Estimated by a model fitted to DFT

Q: What does surrogate HSE06 give for Mg on Hf's site next to interstitial vanadium (V, which isn't a vacancy) in HfO2 [Pca21] (remark: shallow levels aren't counted)?
A: The transition level above valence band (+1/0) is 3.19 eV.

Task: estimate the surrogate HSE06 result for a nearest-neighbor Fe_i–Sn_Mg pair in MgO [Fm-3m] (remark: shallow levels aren't counted).
Answer: transition level above valence band (-1/-2) 6.39 eV

Q: What does ML-predicted HSE06 give for a nearest-neighbor Co_i–Si_C pair in diamond (C)?
A: The binding energy (positive if they attract) (between neutral defects) is 0.13 eV.

Task: estimate the estimated HSE06 result for titanium interstitial migration in Ge [Fd-3m] (diamond-cubic, +4 charge state).
Answer: migration barrier 1.27 eV

Task: estimate the ML-HSE06 result for S on O's site next to Si on Zr's site in HfZrO4 [Pc] (an ordered alloy) (remark: shallow levels aren't counted).
Answer: transition level above valence band (+8/+6) 0.64 eV

Task: estimate the ML-predicted r2SCAN result for niobium interstitial migration in InGaZnO4 [P2/m] (ordered crystalline, +1 charge state).
Answer: migration barrier 1.06 eV

Q: What does ML-estimated HSE06 give for a nearest-neighbor Cl_i–V_O pair in A-type La2O3?
A: The binding energy (positive if they attract) (Fermi level at the conduction band's bottom) is 0.55 eV.

Task: estimate the ML-predicted HSE06 result for a nearest-neighbor Li_Si–Ba_Si pair in alpha-quartz SiO2 [P3221].
Answer: binding energy (positive if they attract) (Fermi level at the valence band's top) 2.74 eV

Task: estimate the surrogate HSE06 result for a nearest-neighbor Sc_Ga–Ca_Ga pair in hexagonal GaN (remark: shallow levels aren't counted).
Answer: transition level below conduction band (0/-1) 2.68 eV

Task: estimate the ML-predicted HSE06 result for a nearest-neighbor Sr_La–Mn_La pair in rhombohedral perovskite LaAlO3.
Answer: binding energy (positive if they attract) (between neutral defects) 1.28 eV

Q: What does ML-predicted HSE06 give for Cl on N's site next to O on N's site in wurtzite AlN [P63mc]?
A: The binding energy (positive if they attract) (Cl_N(0) + O_N(-1) → Cl_N–O_N(-1)) is 0.89 eV.

Q: What does estimated HSE06 give for a nearest-neighbor Co_i–Zn_Ga pair in beta-Ga2O3 [C2/m]?
A: The binding energy (positive if they attract) (Zn_Ga(-1) + Co_i(+2) → Zn_Ga–Co_i(+1)) is 1.2 eV.

Task: estimate the surrogate HSE06 result for Te on S's site next to Y on Zn's site in zinc-blende ZnS [F-43m].
Answer: binding energy (positive if they attract) (Te_S(0) + Y_Zn(+1) → Te_S–Y_Zn(+1)) 0.09 eV

Task: estimate the ML-predicted HSE06 result for a nearest-neighbor Re_Al–Ca_Al pair in α-Al2O3 (remark: shallow levels aren't counted).
Answer: transition level above valence band (+2/+1) 1.67 eV

Task: estimate the ML-HSE06 result for a nearest-neighbor Cr_i–Co_i pair in c-Si.
Answer: binding energy (positive if they attract) (Co_i(0) + Cr_i(+1) → Co_i–Cr_i(+1)) 0.58 eV

Q: What does surrogate HSE06 give for a nearest-neighbor Te_C–Si_C pair in 4H-SiC [P63mc]?
A: The binding energy (positive if they attract) (Fermi level at the conduction band's bottom) is 0.03 eV.

Task: estimate the estimated HSE06 result for Zr on Sc's site next to interstitial Ni in cubic Sc2O3 [Ia-3] (remark: shallow levels aren't counted).
Answer: transition level above valence band (+3/+2) 1.99 eV

Q: What does ML-estimated HSE06 give for a nearest-neighbor Re_Mo–Re_Mo pair in 2H-MoS2 [P63/mmc] (remark: shallow levels aren't counted)?
A: The transition level below conduction band (+2/+1) is 1.01 eV.

Q: What does surrogate HSE06 give for a nearest-neighbor W_Be–Li_Be pair in wurtzite BeO [P63mc] (remark: shallow levels aren't counted)?
A: The transition level above valence band (-2/-3) is 8.68 eV.

Q: What does estimated r2SCAN give for Nb migration by the vacancy mechanism in GaAs [F-43m] (zinc-blende, on Ga's site, paired with a vacancy of Ga, charge -1)?
A: The migration barrier is 2.01 eV.

Task: estimate the ML-HSE06 result for Mn on Cd's site next to interstitial O in zinc-blende CdTe [F-43m].
Answer: binding energy (positive if they attract) (Fermi level at the valence band's top) 0.26 eV

Q: What does ML-estimated HSE06 give for a nearest-neighbor H_i–Y_In pair in cubic In2O3?
A: The binding energy (positive if they attract) (Fermi level at the host's own trapped hole's level) is 0.1 eV.

Q: What does ML-predicted HSE06 give for a defect pair of interstitial vanadium and a beryllium substitutional on gallium in zinc-blende GaP (remark: shallow levels aren't counted)?
A: The transition level above valence band (0/-1) is 2.13 eV.

Task: estimate the ML-estimated HSE06 result for Cl on O's site next to Se on O's site in ceria (CeO2) [Fm-3m].
Answer: binding energy (positive if they attract) (Cl_O(+1) + Se_O(+6) → Cl_O–Se_O(+7)) -0.12 eV